Estimated by a model fitted to DFT

compound	functional	remark	work of separation [J/m²]
cubic Ir(110) deposited on orthorhombic Ca2SnO4(101)	surrogate r2SCAN+rVV10	this method failed a lab check: work of separation	1.81
bcc Mo(100) deposited on A15 Cr3Si(100)	surrogate r2SCAN+rVV10	-	5.62